# Values estimated by a neural network for real and hypothetical materials

Q: What does ML-r2SCAN give for the a-SiO2/a-HfO2 interface with Al–Sc oxide interlayer (cation ratio 50:50) (remark: a learned potential made the glass; this method failed a lab check; the HfO2 is largely crystalline)?
A: The threshold shift is -0.018 V.

Task: estimate the ML-r2SCAN+rVV10 result for non-crystalline As39Ge38Te23 (remark: a learned potential made the glass).
Answer: Young's modulus 36.1 GPa

Task: estimate the ML-HSE06+SOC result for the InAs1−xSbx (x = 0.1875)–InAs1−xSbx (x = 0.125) heterointerface (substrate: GaSb(001)) (remark: this method failed a lab check).
Answer: electron barrier from the first layer into the second -0.03 eV

Task: estimate the ML-r2SCAN result for the (101) surface of Ta3FeNi2 (space group Fmm2).
Answer: surface energy 2.79 J/m²

Task: estimate the ML model of the study of adsorption in HSE06 (starting from r2SCAN's structures) result for a (0 0 1)-oriented SrCu3Ge2 surface (space group C2/m).
Answer: adsorption energy of N by HSE06 0.58 eV

Q: What does ML-r2SCAN+rVV10 give for amorphous W62Ge29Hf9 oxide (remark: a learned potential made the glass)?
A: The density is 5.16 g/cm³.

Q: What does ML-r2SCAN+rVV10 give for ZnBe2O3 (space group Cmc21)?
A: The estimated band gap is 4.54 eV.

Task: estimate the ML-r2SCAN result for AlGaN2(000-1) with a CaSi2 overlayer.
Answer: interface energy 0.69 J/m²

Q: What does ML-r2SCAN give for Mg3Au4Al7 (space group C2/m)?
A: The estimated band gap is 0.00 eV.

Task: estimate the ML-r2SCAN with HSE06 band edges result for ZrOs on Ge(111) (remark: this method failed a lab check).
Answer: electron barrier 0.41 eV

Task: estimate the ML model of a learned potential result for non-crystalline Al0.55Si0.28Y0.17O1.64.
Answer: density 3.14 g/cm³

Q: What does ML-HSE06+SOC give for the Zn0.25Mg0.75Se0.75Te0.25–InxGa1−xSb (x = 0.25) heterointerface (substrate: GaSb(001)) (remark: this method failed a lab check)?
A: The electron barrier from the first layer into the second is -0.36 eV.

Q: What does ML-r2SCAN give for AuSi3 (space group P63/mmc)?
A: The estimated band gap is 0.00 eV.

Q: What does ML-r2SCAN+rVV10 give for a (10-17)-oriented Sr3SnTe4 surface (space group R-3m)?
A: The surface energy is 0.44 J/m².

Task: estimate the ML-r2SCAN result for a (10-11)-oriented Nb3V3Si2 surface (space group R32).
Answer: adsorption energy of COOH by r2SCAN -2.84 eV

Task: estimate the ML-r2SCAN with HSE06 band edges result for Cu_Mg in MgCN2 (space group R-3m) (remark: further charges may be stable).
Answer: transition level above valence band (+1/0) 0.53 eV

Q: What does ML-r2SCAN+rVV10 with HSE06 band edges give for a cubic Nb3Pt(110)/monoclinic HfS3(001) stack (remark: this method failed a lab check)?
A: The electron barrier is 0.05 eV.

Task: estimate the ML-r2SCAN result for a single Mo ↔ Zr site swap in Zr4Mo2C5 (space group C2/m) (charge: 0).
Answer: energy to exchange two nearby atoms 1.28 eV

Q: What does ML-r2SCAN+U give for the (0001) surface of CdNiPd3O8 (space group R-3m)?
A: The surface energy is 0.77 J/m².

Task: estimate the ML-r2SCAN result for Fe3Ag/a-HfO2 (remark: a learned potential made the glass; this method failed a lab check).
Answer: effective work function 4.00 eV

Task: estimate the ML-r2SCAN+rVV10 result for non-crystalline W0.68Y0.32O2.52 (remark: a learned potential made the glass).
Answer: Young's modulus 47.3 GPa

Task: estimate the ML-r2SCAN result for the (103) surface of CaIrSn (space group P4/nmm).
Answer: work function 3.65 eV

Q: What does ML-r2SCAN give for Ti4CuBi2 (space group I4/mcm)?
A: The shear modulus is 50 GPa.

Task: estimate the ML model of a learned potential result for non-crystalline Si0.54Ta0.24Sc0.22O2.01.
Answer: density 3.78 g/cm³

Q: What does an ML model of a dielectric-dependent hybrid+SOC give for the LaGaxSc1−xO3 (x = 0.75)–SrHfO3 heterointerface (substrate: BaHf0.25Ti0.75O3(001)) (remark: this method failed a lab check)?
A: The hole barrier from the first layer into the second is 0.54 eV.

Q: What does ML-HSE06 give for a (1 0 -1)-oriented Ni4Sn5Si4O22 surface (space group C2/m) (from the bulk band edges)?
A: The ionization energy is 8.19 eV.

Task: estimate the ML-r2SCAN+rVV10, quasi-harmonic to first order result for GeSn (space group F-43m).
Answer: mean linear thermal expansion at 300 K by r2SCAN 5.8 10⁻⁶/K

Q: What does ML-r2SCAN+rVV10 give for a (1 1 -1)-oriented HfTiO4 surface (space group P2/c)?
A: The ionization energy is 7.51 eV.

Q: What does ML-r2SCAN+D3 give for non-crystalline Ga8Ge21S56Se15 (remark: a learned potential made the glass)?
A: The estimated gap without tail states is 2.03 eV.

Q: What does ML-r2SCAN give for AlGa3N4 (space group Cm)?
A: The mean linear thermal expansion at 300 K is 3.6 ppm/K.

Q: What does ML-r2SCAN give for Ag2Os2O5 (space group P21)?
A: The estimated band gap is 0.00 eV.

Task: estimate the ML-r2SCAN result for H in W at 500 K.
Answer: free energy of segregation to grain boundaries -1.45 eV